Machine-learning estimates, not calculations

diamond cubic Si (Fd-3m), Bi on Si's site next to Pd on Si's site by ML-estimated HSE => pairing energy (> 0 is attractive) for Bi(Si) (q = +1) + Pd(Si) (q = 0) -> (Bi(Si)–Pd(Si)) (q = +1) 0.22 eV
wurtzite BeO, boron at the beryllium position complexed with an interstitial copper atom (B(Be)–Cuᵢ) by ML-predicted HSE (remark: shallow levels aren't counted) => triple acceptor level (2−/3−) above Ev 8.49 eV
wurtzite OZn, molybdenum at the zinc position complexed with tellurium at the oxygen position (MoZn–TeO) by surrogate HSE (remark: shallow levels aren't counted) => double donor level (2+/1+) above Ev 1.77 eV
3C-CSi (F4̄3m, #216), diffusion of silicon-site tantalum via silicon vacancies, q = +1 by ML-HSE => migration barrier 6.22 eV
fcc Pt (Fm3̄m, #225), diffusion of platinum-site palladium via platinum vacancies by ML-r²SCAN => migration barrier 1.45 eV
monoclinic HfO₂, hafnium vacancy defect complexed with an interstitial nickel atom (v(Hf)–Niᵢ) by ML-HSE => pairing energy (> 0 is attractive) for neutral pair from neutral constituents 5.69 eV
tetragonal O₂Zr (P4₂/nmc, #137), niobium interstitial migration, q = +5 by ML-predicted r²SCAN => migration barrier 2.97 eV
cubic BN, hafnium at the boron position complexed with lanthanum at the boron position (HfB–LaB) by estimated HSE (remark: shallow levels aren't counted) => acceptor ionization energy (0/1−) 5.08 eV